All values below are estimates from a machine-learned model of what the named method would give, not calculations or measurements. Some random noise has been added.

When the Hf interstitial immediately neighbouring one Al atom in an interstitial position in Si is treated with estimated HSE06, the binding energy (cost of moving the two defects far apart, all species neutral) is 0.8 eV.
Evaluating the work of separation for Au(001) on CuAl2-type Ni2B(112) with 2.4e14 atoms/cm² of Zr between them (remark: this method has passed no lab check, and failed one on pairs that react) with estimated r2SCAN+rVV10 gives about 3.2 J/m².
The neutral binding energy (referenced to the two isolated neutral defects, positive if pairing is favoured) that estimated HSE06 assigns to SiGe, ordered as zinc blende (the real alloy is random) containing a single Na interstitial and interstitial Na as nearest neighbours is 0.64 eV.
In the estimated HSE06 description of the Ag interstitial and the P-on-Ga substitution in adjacent positions in the InGaAs2 (P-4m2) lattice (remark: all defects neutral), the pairwise binding energy is 0.8 eV.
Note that the estimated HSE06 pair stabilization energy (energy saved by combining two neutral defects into a neutral complex) for the Pt_i defect in the first coordination shell of C substituting for O in Si2N2O (Cmc21) is 5.3 eV.
With exchange and correlation described by estimated HSE06, the neutral binding energy (referenced to the two isolated neutral defects, positive if pairing is favoured) for a complex of Bi on the Zn sublattice and a single Nb interstitial at nearest-neighbour separation in wurtzite ZnO is about 0.75 eV.
The estimated HSE06 number for the neutral binding energy (referenced to the two isolated neutral defects, positive if pairing is favoured) of the first-neighbour pair formed by Pt at a site normally held by Ge and interstitial Na in Ge is 1.22 eV.
Based on estimated r2SCAN, the segregation energy (best interface site versus semiconductor bulk, negative values favour pile-up) for an interstitial Hf atom placed at the amorphous Zr0.6Tm0.4O1.54N0.17-on-Si(001) interface (remark: an idealized interface; a learned potential made the glass) is estimated at about -8.2 eV.
